Within ML-DFT (r2SCAN), monoclinic LiBiIn$_4$S$_8$ in Pc is found to have a conduction-band effective mass of 0.42 m₀.
Within ML-r²SCAN+rVV10, tetragonal Ba$_4$RaTe$_5$ in I4/mmm is found to have a conduction-band effective mass of 0.40 m₀.
tetragonal Rb$_2$AmSe$_4$O$_{12}$ in I$\bar{4}$ was studied in ML-DFT (r2SCAN), where its conduction-band effective mass equals 12.2 m₀.
Within ML-r²SCAN+rVV10, rhombohedral AgBiC$_2$Se$_6$ in R$\bar{3}$ is found to have a conduction-band effective mass of 0.59 m₀.
triclinic Y$_8$PdIn$_7$O$_{24}$ in P$\bar{1}$ was studied in ML-DFT (r2SCAN), where its conduction-band effective mass equals 9.3 m₀.
Within ML-r²SCAN+U+rVV10, trigonal CsYMnCl$_6$ in P312 is found to have a conduction-band effective mass of 5.8 m₀.
HgMgAs2O7 in P21/c was studied in ML-DFT (r2SCAN), where its conduction-band effective mass equals 0.39 m₀.
rhombohedral CsBeBr$_3$ in R3m was studied in ML-r²SCAN+rVV10, where its conduction-band effective mass equals 0.37 m₀.
Within ML-DFT (r2SCAN), triclinic CaAgF$_3$ in P1 is found to have a conduction-band effective mass of 0.65 m₀.
Within ML-r²SCAN+rVV10, orthorhombic dipotassium cyanamide in Immm is found to have a conduction-band effective mass of 0.61 m₀.
cubic cesium hexabromoplatinate(IV) in Fm$\bar{3}$m was studied in ML-r²SCAN+rVV10, where its conduction-band effective mass equals 0.61 m₀.
trigonal CaAgAlF$_6$ in P$\bar{3}$1c was studied in ML-DFT (r2SCAN), where its conduction-band effective mass equals 0.62 m₀.